Machine-learning estimates, not calculations

ML-estimated DFT-HSE06 predicts that the S_O-C_O complex in cubic In2O3 has an association energy (C_O^+4 + S_O^0 -> (C_O-S_O)^+4, > 0 is attractive) of 0.36 eV.
surrogate DFT-HSE06 gives the K_i-B_Si complex in 4H-SiC an association energy (neutral pair from neutral constituents, > 0 is attractive) of 3.78 eV.
ML-DFT-r2SCAN predicts that As migration by the vacancy mechanism in Si (Fd-3m) (diamond-cubic, on Si's site, paired with a vacancy of Si, charge +2) has a migration barrier of 1.58 eV.
ML-predicted DFT-HSE06 gives the S_O-Na_Zn complex in InGaZnO4 (P2/m) (ordered arrangement of the alloy atoms) an association energy (Na_Zn^-1 + S_O^+4 -> (Na_Zn-S_O)^+3, > 0 is attractive) of 2.18 eV.
estimated DFT-r2SCAN gives Mn interstitial migration in bixbyite Y2O3 (q = +1) a migration barrier of 1.17 eV.
estimated DFT-HSE06 predicts that the O_N-Fe_Si complex in β-Si3N4 (remark: shallow levels aren't counted) has a transition level ε(+1/0) measured down from the CBM of 5.49 eV.
estimated DFT-HSE06 gives the Ni_i-Cr_i complex in α-Al2O3 (R-3c) (remark: shallow levels aren't counted) a transition level ε(+4/+3) measured from the VBM of 2.18 eV.
ML-DFT-HSE06 gives the Be_i-Nb_Al complex in wurtzite AlN (remark: shallow levels aren't counted) a transition level ε(0/−1) measured from the VBM of 5.18 eV.
ML-DFT-HSE06 gives the F_i-Li_Zr complex in m-ZrO2 (remark: shallow levels aren't counted) a transition level ε(−2/−4) measured from the VBM of 2.44 eV.
estimated DFT-r2SCAN gives Sb interstitial migration in fluorite-type CaF2 (q = +3) a migration barrier of 1.96 eV.
ML-predicted DFT-HSE06 predicts that La migration by the interstitial mechanism in AlAs (F-43m) (zinc-blende, charge +3) has a migration barrier of 1.72 eV.
estimated DFT-HSE06 gives the F_i-Sc_Hf complex in polar orthorhombic HfO2 (Pca21) (remark: shallow levels aren't counted) a transition level ε(+1/0) measured from the VBM of 0.57 eV.
ML-DFT-HSE06 gives the Te_Ge-Al_Ge complex in α-Ge an association energy (Al_Ge^-1 + Te_Ge^+2 -> (Al_Ge-Te_Ge)^+1, > 0 is attractive) of 0.84 eV.
ML-predicted DFT-HSE06 predicts that Ag migration by the interstitial mechanism in Ga2O3 (C2/m) (β-phase, charge +2) has a migration barrier of 0.36 eV.
estimated DFT-HSE06 gives the Si_Ga-Ag_Ga complex in zinc blende GaAs an association energy (n-type limit, E_F = E_c, > 0 is attractive) of 0.63 eV.
ML-predicted DFT-HSE06 predicts that the Be_i-P_Si complex in low quartz (SiO2) has an association energy (neutral pair from neutral constituents, > 0 is attractive) of 1.47 eV.